Estimated by a model fitted to DFT

Compound	Theory	Work of separation per unit area [J/m2]
Im-3m W(111) on Pm-3m MgAu(100)	surrogate r2SCAN+rVV10	3.29
I4/mcm Zr2Si(101) on I4/mmm MoSi2(101)	surrogate r2SCAN+rVV10	3.7
I4/mmm La2O2Te(101) on P63/mmc CaIn2P2(0001)	surrogate r2SCAN+rVV10	0.79
MoC(10-11)/Ir(100)	surrogate r2SCAN+rVV10	5.54